- C13H11BrO3S in P-1: ML-r2SCAN+rVV10 hole mass 8.5 m_e
- Li3ErI6 in C2, (010) surface plane: ML-r2SCAN+rVV10 (remark: 4f levels left out) ionization potential 6.67 eV
- MoB contact to Si(001), with interfacial Y: ML-DFT (r2SCAN) interface energy 1.16 J/m²
- PtSn3S8 in P-3m1, sulfur vacancy (VS), defect formation energy minimized over growth conditions: ML-r2SCAN with HSE06 band edges (remark: further charges may be stable) formation energy with Fermi level in mid gap 1.55 eV
- SiSnSb2AsP in Pbam, (201) surface: ML-DFT (r2SCAN) ionization potential 4.93 eV
- Al2O3-ZrO2-CaO-SrO glass (molar ratio 35.1:32.4:21.6:10.8): ML-r2SCAN+rVV10 (remark: a learned potential made the glass) density 3.79 g/cm³
- ordered Mg0.5Cd0.5Te in Pmc21, calculated at 300 K: ML-r2SCAN+rVV10 isotopically pure lattice thermal conductivity 4.2 W/(m K)
- Nb2As6Se7S7 in P21: ML-hybrid DFT (HSE06) (remark: without LO-TO splitting) top optical phonon 432 cm⁻¹
- amorphous W33Ta30Hf27Mo10 oxide: ML-DFT (r2SCAN) (remark: a learned potential made the glass) static dielectric constant 13.2
- In0.25Ga0.75As/GaAs0.8125P0.1875 heterostructure, pseudomorphic on InP(110): ML-HSE06 + spin-orbit coupling (remark: this method failed a lab check) electron barrier from the first layer into the second 0.12 eV
- Cs5Mg2Ag2MoSe10 in C2/c: ML-hybrid DFT (HSE06) predicted band gap 0.67 eV
- Ti2WOs in Fm-3m: ML-DFT (r2SCAN) predicted band gap 0.00 eV